* CaTcO<sub>3</sub> [Pnma]: ML-r2SCAN and HSE06 intensity of the strongest infrared line 1264 km/mol
* Mg<sub>2</sub>CrSbO<sub>6</sub> [P2<sub>1</sub>/m]: ML-r2SCAN+U and HSE06 intensity of the strongest infrared line 1102 km/mol
* AgSiF5 [C2/c]: ML-r2SCAN intensity of the strongest infrared line 628 km/mol
* SnAg<sub>2</sub>F<sub>8</sub> [I422]: ML-r2SCAN intensity of the strongest infrared line 774 km/mol